Properties predicted by machine learning for materials that may not exist (not simulated directly)

According to ML-r2SCAN+rVV10 with HSE06 band edges, N on Te's site in LiAlTe2 in I-42d (in the growth that favours it most) (remark: further charges may be stable) has an E_form (EF at midgap) of 2.06 eV.
According to ML-r2SCAN+rVV10 with HSE06 band edges, a Br-on-O substitution (Br(O)) in VO(PO₄) in F4̄3m (in the growth that favours it most) (remark: further charges may be stable) has an E_form (EF at midgap) of 1.09 eV.
At the ML-r2SCAN+rVV10 with HSE06 band edges level, a Ni-on-Cd substitution (Ni(Cd)) in Ag₂CdSiTeSe₃ in Cm (in the growth that favours it most) (remark: further charges may be stable) shows an E_form (EF at midgap) of 0.77 eV.
According to ML-r2SCAN+rVV10 with HSE06 band edges, a N-on-Te substitution (N(Te)) in ordered Mg₀.₇₅Cd₀.₂₅Te in P4̄3m (in the growth that favours it most) (remark: further charges may be stable) has an E_form (EF at midgap) of 1.78 eV.
At the ML model of the study of a defect (r2SCAN, against HSE06's band edges) level, a Ca interstitial (Caᵢ) in Sr₃Ga₄O₉ in Cmm2 (remark: further charges may be stable) shows a defect formation energy at mid-gap under the most favorable growth conditions of -0.38 eV.
At the ML-r2SCAN with HSE06 band edges level, interstitial Br in AgHg2BS4 in Pmn21 (in the growth that favours it most) (remark: further charges may be stable) shows an E_form (EF at midgap) of 2.13 eV.
At the ML-r2SCAN+rVV10 with HSE06 band edges level, Ga on As's site in Mg6Al2InGa24As31 in Pbcm (in the growth that favours it most) (remark: further charges may be stable) shows an E_form (EF at midgap) of 1.50 eV.
According to ML-r2SCAN with HSE06 band edges, a vanadium-on-Sc substitution in Sc₂Se₃ in Fddd (in the growth that favours it most) (remark: further charges may be stable) has an E_form (EF at midgap) of 0.37 eV.
At the ML-r2SCAN+rVV10 with HSE06 band edges level, a Br-on-Te substitution (Br(Te)) in Sr₄In₂Te₂Po₅ in P4/mbm (in the growth that favours it most) (remark: further charges may be stable) shows an E_form (EF at midgap) of 0.80 eV.
According to ML-r2SCAN+rVV10 with HSE06 band edges, a vacancy on the Cd sublattice (V(Cd)) in ordered CdTe₀.₅Se₀.₅ in Cm (in the growth that favours it most) (remark: further charges may be stable) has an E_form (EF at midgap) of 1.50 eV.
According to ML-r2SCAN+rVV10 with HSE06 band edges, a Te-on-As substitution (Te(As)) in Ba₂SrAl₂As₄ in C2/m (in the growth that favours it most) (remark: further charges may be stable) has an E_form (EF at midgap) of 0.58 eV.
According to ML-r2SCAN with HSE06 band edges, a vacancy on the O sublattice (V(O)) in SrGa₂O₄ in P6₃ (in the growth that favours it most) (remark: further charges may be stable) has an E_form (EF at midgap) of 0.18 eV.
At the ML-r2SCAN with HSE06 band edges level, S vacancy in Cu2CdSiSe2S2 in C2 (in the growth that favours it most) (remark: further charges may be stable) shows an E_form (EF at midgap) of 1.72 eV.
According to ML-r2SCAN with HSE06 band edges, a Zr-on-P substitution (Zr(P)) in IrPTe in Pbca (in the growth that favours it most) (remark: further charges may be stable) has an E_form (EF at midgap) of 2.26 eV.
According to ML-r2SCAN with HSE06 band edges, a vacancy on the Ca sublattice (V(Ca)) in CaBeAlSiAs in P3m1 (in the growth that favours it most) (remark: further charges may be stable) has an E_form (EF at midgap) of 1.06 eV.
According to an ML model of the study of a defect (r2SCAN, against HSE06's band edges), a vanadium-on-Mg substitution in MgGeTeO₆ in P3̄1c (remark: further charges may be stable) has a defect formation energy at mid-gap under the most favorable growth conditions of 0.71 eV.